Surrogate-model predictions for known or invented materials

Calculations on Tl2EuN4O12 (space group P21) with ML-r2SCAN yield an energy separation to the next valence band of the same spin of 0.01 eV.
With ML-r2SCAN+U, we obtain for Cs3KMnO4 (space group C2/c) an energy separation to the next valence band of the same spin of 0.02 eV.